{"formula": "β-In₀.₂₅Ga₁.₇₅O₃/β-AlIn₀.₅Ga₀.₅O₃ (substrate: β-Al₀.₂₅Ga₁.₇₅O₃(010))", "xc": "an ML model of a dielectric-dependent hybrid with spin–orbit coupling", "remark": "this method failed a lab check", "hole barrier from the first layer into the second [eV]": 0.0}
{"formula": "LaRhO3", "sg": "Pnma", "case": "temperature: 300", "xc": "ML-r²SCAN+rVV10", "mean lattice thermal conductivity with one isotope of each element at 300 K by the Boltzmann equation in r2SCAN [W/(m K)]": 6}
{"formula": "TaTi₁₂Tl₃Mo₉Pd₁₂", "sg": "P2₁/m", "xc": "ML-r2SCAN", "estimated band gap [eV]": 0.0}
{"formula": "radium scandium rhodium oxide Ra₃ScRhO₆", "sg": "R3̄c", "xc": "ML-HSE06", "electronic permittivity": 4.5}